Estimates, from a fitted model

# ML-estimated formation energy [eV per atom]; ML-estimated bulk modulus [GPa]
Na3Sb2Br3Cl10 = -1.2 11.0
P3Pd5 = -0.53 151
BiSeCl = -0.67 30.0
Rb2Cr2Te7 = -0.52 22.8
Nd0.05Gd0.95CoO2.968 = -2.6 184
BaCe0.98Y0.02O2.975 = -3.5 108
Ca0.1Ta0.9C = -0.72 303
NaSi2 = -0.05 42.7
H2Na2O5S (P21) = -1.7 31.4
Fe5O8 = -1.7 217
YbFe10Te2 = -0.14 104
TbTeI = -1.6 21.7
ErIr4Ge2 (Pnma) = -0.59 220
HoLi = 0.02 28.7
CIP = 0.63 9.4
Se2As2O (P4/nmm) = -0.47 21.1